Surrogate-model predictions

ML-r2SCAN+rVV10 predicts that a W2C(010)/LiPb(10-11) stack has a work of separation of 2.6 J/m².